| formula | symmetry | theory | resistivity times mean free path [×10⁻¹⁶ Ω m²] |
|---|---|---|---|
| hexagonal hafnium tin germanide Hf5Sn3Ge | P63/mcm | ML-r2SCAN | 22.7 |